Estimated by a model fitted to DFT

compound	space group	system	functional	remark	result
monoclinic HfO2	P21/c, #14	pair made of a substitutional Ti impurity at the Hf site and Cu at an interstitial site (Ti_Hf–Cu_i)	ML-predicted HSE06	-	pairing energy (neutral defects, positive = bound) 2.06 eV
diamond-cubic C	-	interstitial S (S_i) diffusion, q=-2	estimated HSE06	-	migration barrier 3.89 eV
hexagonal BN	-	pair made of a substitutional Mg impurity at the B site and Mn at an interstitial site (Mg_B–Mn_i)	ML-HSE06	-	pairing energy (E_F = E_v + E_g/2, positive = bound) 2.84 eV
CaF2	Fm-3m	Cl migration by the vacancy mechanism, fluorite-type, on F's site, paired with a vacancy of F, charge +1	ML-estimated HSE06	-	migration barrier 1.78 eV
wurtzite GaN	P63mc	P on N's site next to interstitial Fe	ML-estimated HSE06	shallow levels aren't counted	transition level ε(1+/2+) measured from the VBM 1.14 eV
tungstenite (WS2)	P63/mmc, #194	pair made of a W vacancy defect and O at an interstitial site (Vac_W–O_i)	ML-estimated HSE06	-	pairing energy (Vac_W′ + O_i× → (Vac_W–O_i)′, positive = bound) 1.13 eV
4H-SiC	P63mc, #186	pair made of a substitutional As impurity at the Si site and a substitutional Sn impurity at the Si site (AsSi–SnSi)	ML-estimated HSE06	-	pairing energy (As_Si• + Sn_Si× → (As_Si–Sn_Si)•, positive = bound) -0.03 eV
alpha-quartz SiO2	P3221	interstitial Be next to interstitial O	ML-HSE06	-	pairing energy (Be_i•• + O_i× → (Be_i–O_i)••, positive = bound) 0.62 eV
InGaZnO4	P2/m, #10	pair made of a substitutional Ca impurity at the Ga site and a substitutional La impurity at the In site (CaGa–LaIn), chemically ordered alloy	ML-HSE06	-	pairing energy (p-type limit, E_F = E_v, positive = bound) 0.04 eV
Si-I	-	pair made of substitutional Pt and a Si self-interstitial (Pt_Si–Si_i)	surrogate HSE06	shallow levels aren't counted	transition level ε(0/1+) measured down from the CBM 0.72 eV
zinc-blende Si0.5Ge0.5	-	pair made of a substitutional Al impurity at the Ge site and a substitutional Ru impurity at the Si site (AlGe–RuSi), chemically ordered alloy	ML-HSE06	-	pairing energy (Al_Ge′ + Ru_Si• → (Al_Ge–Ru_Si)×, positive = bound) 0.66 eV
beta-Si3N4	P63/m	C on N's site next to Mg on Si's site	ML-HSE06	shallow levels aren't counted	transition level ε(0/1+) measured down from the CBM 4.55 eV
alpha-Al2O3	R-3c, #167	pair made of a substitutional Si impurity at the Al site and Fe at an interstitial site (Si_Al–Fe_i)	estimated HSE06	shallow levels aren't counted	transition level ε(1-/1+) measured from the VBM 6.48 eV
sphalerite ZnTe	-	pair made of C at an interstitial site and Li at an interstitial site (C_i–Li_i)	estimated HSE06	-	pairing energy (p-type limit, E_F = E_v, positive = bound) -0.2 eV
cubic InP	F-43m, #216	pair made of a substitutional As impurity at the In site and a P vacancy defect (AsIn–VP)	ML-HSE06	-	pairing energy (As_In× + Vac_P′ → (As_In–Vac_P)′, positive = bound) 1.08 eV
monoclinic ZrO2	P21/c, #14	pair made of a substitutional C impurity at the Zr site and a substitutional Sn impurity at the Zr site (CZr–SnZr)	ML-HSE06	-	pairing energy (E_F = E_v + E_g/2, positive = bound) 0.45 eV
wurtzite AlN	P63mc, #186	pair made of a substitutional Zn impurity at the Al site and Li at an interstitial site (Zn_Al–Li_i)	estimated HSE06	-	pairing energy (neutral defects, positive = bound) 5.6 eV
wurtzite ZnO	-	interstitial Pd (Pd_i) diffusion, q=+2	ML-estimated HSE06	-	migration barrier 1.08 eV
zinc-blende ZnSe	-	diffusion of the Sn_Zn-Vac_Zn complex, q=0	surrogate HSE06	-	migration barrier 1.68 eV
monoclinic Ga2O3	-	pair made of a substitutional Re impurity at the Ga site and an O vacancy defect (ReGa–VO)	surrogate HSE06	-	pairing energy (Re_Ga• + Vac_O•• → (Re_Ga–Vac_O)•••, positive = bound) -0.67 eV
ordered Hf0.5Zr0.5O2	Pc, #7	pair made of a substitutional Ca impurity at the Zr site and Mn at an interstitial site (Ca_Zr–Mn_i), chemically ordered alloy	surrogate HSE06	-	pairing energy (Ca_Zr′′ + Mn_i× → (Ca_Zr–Mn_i)′′, positive = bound) 0.3 eV
Si2N2O	Cmc21, #36	pair made of a substitutional B impurity at the Si site and a substitutional Ga impurity at the N site (BSi–GaN)	estimated HSE06	shallow levels aren't counted	transition level ε(2-/1-) measured from the VBM 5.22 eV
wurtzite BeO	-	pair made of a substitutional Ti impurity at the Be site and Li at an interstitial site (Ti_Be–Li_i)	estimated HSE06	-	pairing energy (Ti_Be′ + Li_i′ → (Ti_Be–Li_i)′′, positive = bound) 2.23 eV
rhombohedral LaAlO3	R-3c, #167	pair made of a substitutional Zn impurity at the Al site and N at an interstitial site (Zn_Al–N_i)	ML-predicted HSE06	shallow levels aren't counted	transition level ε(0/1+) measured from the VBM 1.73 eV